These calculated values have been blurred a little, so none is exact.

In approximate r2SCAN+rVV10 with HSE06 band edges, the electron barrier from the bottom layer into the top layer associated with the MgCl2/HfSe2 vdW heterojunction is 3.1 eV.
Our approximate r2SCAN+rVV10 with HSE06 band edges estimate of the electron barrier from the bottom layer into the top layer for the WS2/In2Se3-tet vdW heterojunction is 0.02 eV.
The approximate r2SCAN+rVV10 with HSE06 band edges functional places the electron barrier from the bottom layer into the top layer for Mo0.5W0.5Se2 on PtSe2 at 0.8 eV.
Q: What is the approximate r2SCAN+rVV10 with HSE06 band edges electron barrier from the bottom layer into the top layer for the PtSe2/Sb2Te3 vdW heterojunction? A: 0.42 eV.
Approximate r2SCAN+rVV10 with HSE06 band edges electron barrier from the bottom layer into the top layer for the ZrS3/GeH vdW heterojunction (remark: unreliable, as it has next to no gap): -1.38 eV.
What does approximate r2SCAN+rVV10 with HSE06 band edges give for the electron barrier from the bottom layer into the top layer of the BN/ZrSSe vdW heterojunction? 4.09 eV.
Entry for the PtTe2/WSe2 vdW heterojunction: approximate r2SCAN+rVV10 with HSE06 band edges electron barrier from the bottom layer into the top layer = -0.05 eV.
In the approximate r2SCAN+rVV10 with HSE06 band edges description of the MoSeS/PdSe2 vdW heterojunction, the electron barrier from the bottom layer into the top layer is -0.81 eV.
With exchange and correlation described by approximate r2SCAN+rVV10 with HSE06 band edges, the electron barrier from the bottom layer into the top layer for the PtTeS/MoSTe vdW heterojunction (remark: unreliable, as it has next to no gap) is -1.0 eV.
In the approximate r2SCAN+rVV10 with HSE06 band edges description of the PtSSe/WSi2N4 vdW heterojunction, the electron barrier from the bottom layer into the top layer is about -0.73 eV.
Method: approximate r2SCAN+rVV10 with HSE06 band edges; property: electron barrier from the bottom layer into the top layer; structure: the Bi2Te3/In2Se3-oct vdW heterojunction; value: about -0.39 eV.
We consider the CdPSe3/GeSe vdW heterojunction, for which the approximate r2SCAN+rVV10 with HSE06 band edges electron barrier from the bottom layer into the top layer is -0.16 eV.
